# Values estimated by a neural network for known or invented materials

Within ML-r2SCAN with HSE06's shift, hafnium silicon lanthanum oxide glass (Hf0.72Si0.21La0.07O1.965) (remark: a learned potential made the glass; this method failed a lab check) is found to have a predicted Tauc bandgap Eg of 5.71 eV.